Machine-learned estimates follow: all values approximate what the named method would give, and none is a calculation or measurement. Some random noise has been added.

The defect binding energy (pair and separate parts all uncharged, positive means bound) for a single Fe adatom paired with one Mg atom in place of a host Mo atom at nearest-neighbour distance in 1L MoS₂, according to ML-estimated HSE06, is about 2.4 eV.
ML-estimated r²SCAN+rVV10 predicts the relaxed work of separation for Ta(110) in contact with AlF₃(011̄2) across an interface containing 8.3 atoms/nm² of H (remark: this method failed a lab check: a work of adhesion's change between two substrates) to be 0.85 J/m².
The ML-estimated r2SCAN functional places the relaxed work of separation (impurity left on the energetically preferred surface) for a film of Rh(001) on corundum-type Al₂O₃(0001) with 1.0e15 B atoms per square centimetre at the interface (remark: not checked against measurements) at about 0.9 J/m².
The value we adopt for the ML-estimated r2SCAN interface segregation energy of an interface between Ta₃Au and Si(110) containing Pd at an interstitial site (remark: an idealized interface) is -2.54 eV.
In the case of OsO₂(101) covered first with H impurities at 1.3e15 cm⁻² and then with Ag(111) (remark: not checked against measurements), the relaxed separation work from ML-estimated r2SCAN is about 0.2 J/m².
